Machine-learning estimates, not calculations

compound; symmetry; system; functional; remark; result
HfZrO4; Pc; complex of iron in place of one zirconium atom and substitutional antimony on the hafnium sublattice, an ordered alloy; estimated HSE06; shallow levels aren't counted; transition level above valence band (+1/0) 1.02 eV
bulk 2H-MoS2; -; molybdenum at a sulfur site next to titanium in place of one molybdenum atom; ML-predicted HSE06; -; binding energy (positive if they attract) (Mo_S(0) + Ti_Mo(-2) → Mo_S–Ti_Mo(-2)) 0.29 eV
hexagonal La2O3; -; interstitial Mn atom adjacent to F on the O sublattice; ML-HSE06; shallow levels aren't counted; +1/0 level, VBM-referenced 4.1 eV
2H-AlN; -; nearest-neighbor pair of a Na interstitial and a vacant Al site; ML-predicted HSE06; -; neutral-state association energy 5.89 eV
bixbyite In2O3; -; Cl_O-Te_O complex; ML-predicted HSE06; -; binding energy in the neutral charge state 0.19 eV
SiGe, ordered as zinc blende (the real alloy is random); -; O substituting for Ge immediately neighbouring the B-on-Si substitution; ML-HSE06; shallow levels aren't counted; ε(+1/0) above the valence band maximum 0.67 eV
SiO2; -; interstitial Ga atoms with charge +1, α-quartz; ML-predicted HSE06; -; energy barrier for diffusion (excluding formation) 0.31 eV
CaF2; Fm-3m; +1 state of interstitial Ta atoms, fluorite-type; surrogate r2SCAN; -; migration barrier 1.7 eV
α-Al2O3; -; first-neighbour pair formed by I on the O sublattice and the Br_O substitutional defect; estimated HSE06; shallow levels aren't counted; +4/+3 level, VBM-referenced 0.14 eV
hexagonal BN; -; extra Ni atom between lattice sites and Al on the B sublattice on neighbouring sites; estimated HSE06; -; complex binding energy with E_F at mid-gap 0.9 eV
wurtzite ZnO; -; Cu_Zn substitution next to iodine at an oxygen site; surrogate HSE06; -; binding energy (positive if they attract) (Fermi level at the valence band's top) 0.48 eV
orthorhombic YF3; -; W atom at an interstitial site [+6]; ML-estimated r2SCAN; -; energy barrier for diffusion (excluding formation) 2.7 eV
Si; -; C_i in charge state +2, diamond-cubic; surrogate r2SCAN; -; rate-limiting migration barrier 0.78 eV
rutile TiO2; -; C atom occupying an O site paired with substitutional In on the Ti sublattice; ML-estimated HSE06; -; binding energy for all-neutral constituents 2.5 eV
4H-SiC; P63mc; Al replacing a C atom paired with P in place of one Si atom; surrogate HSE06; shallow levels aren't counted; transition level above valence band (+2/+1) 0.29 eV
Ir; Fm-3m; F_Ir bound to a nearest-neighbour Ir vacancy, fcc; estimated r2SCAN; -; migration enthalpy 1.51 eV
diamond-cubic Ge; Fd-3m; Bi_Ge-K_i complex; ML-HSE06; -; binding energy (positive if they attract) (Bi_Ge(+1) + K_i(+1) + 2 e⁻ → Bi_Ge–K_i(0)) 0.02 eV
C; Fd-3m; B_C-Fe_i pair; surrogate HSE06; -; binding energy for B_C(-1) + Fe_i(+2) → B_C–Fe_i(+1) 2.97 eV
ZrSiO4; I41/amd; Ga on the Zr sublattice with substitutional Sr on the Zr site as its nearest neighbour; ML-predicted HSE06; -; charge-neutral pair binding energy 0.99 eV
cubic GaAs; -; Sr on the Ga site beside La replacing a Ga atom; surrogate HSE06; shallow levels aren't counted; thermodynamic charge transition level (0/-1) from the valence band 0.19 eV
GeO2; P42/mnm; migration of interstitial Sb, rutile, charge +1; ML-predicted r2SCAN; -; diffusion barrier 1.01 eV
monoclinic Ga2O3; -; S-on-O substitution as a nearest neighbour of Ta substituting for Ga; ML-estimated HSE06; -; reaction energy gain for S_O(+2) + Ta_Ga(+2) → S_O–Ta_Ga(+4) -1.27 eV
beta-Si3N4; -; complex of In on the Si site and substitutional Zr on the Si sublattice; ML-estimated HSE06; shallow levels aren't counted; ε(0/-1) − E_V 0.6 eV
ZnSe; F-43m; +1 state of the Ga interstitial, zinc-blende; ML-estimated r2SCAN; -; long-range migration barrier 0.97 eV